Estimated by a model fitted to DFT

At the ML-r2SCAN level, Si migration by the vacancy mechanism in TaN (P-6m2) (WC-type, on N's site, paired with a vacancy of N) shows a migration energy of 5.37 eV.

According to ML-estimated r2SCAN, diffusing Ru interstitials in the +1 charge state in Y3Al5O12 (Ia-3d) (garnet) has a migration barrier of 0.92 eV.

According to ML-r2SCAN, the W_Be–V_Be complex in charge state +2 in wurtzite BeO has a long-range migration barrier of 2.97 eV.

According to ML-predicted HSE06, Ru_i^0 in Ge (diamond-cubic) has a migration barrier of 0.77 eV.

At the estimated DFT-r2SCAN level, interstitial vanadium diffusion in zircon-type hafnium silicate (I4_1/amd, no. 141) (q = +5) shows a migration barrier of 1.19 eV.

At the estimated HSE06 level, Re migration by the interstitial mechanism in ZrO2 (P21/c) (monoclinic, charge +3) shows an activation energy for migration of 3.02 eV.

According to ML-estimated r2SCAN, B in interstitial configuration carrying total charge -1 in zinc-blende GaSb has a migration energy of 0.72 eV.

According to surrogate r2SCAN, the +4 state of the interstitial Cr atom in GeO2 (P42/mnm) (rutile) has an activation energy for migration of 1.45 eV.

According to ML-r2SCAN, nickel migration by the interstitial mechanism in SrTiO3 (I4/mcm) (tetragonal, charge +2) has a migration barrier of 1.99 eV.

At the estimated HSE06 level, B migration by the interstitial mechanism in Si2N2O (Cmc21) (orthorhombic, charge +1) shows a kinetic barrier to long-range diffusion of 1.62 eV.

At the ML-estimated r2SCAN level, Nb(N) diffusing via V(N) in TiN (Fm-3m) (rock-salt) shows a long-range migration barrier of 3.85 eV.

According to ML-estimated HSE06, the +3 state of diffusing Mn interstitials in wurtzite AlN has a migration barrier of 2.23 eV.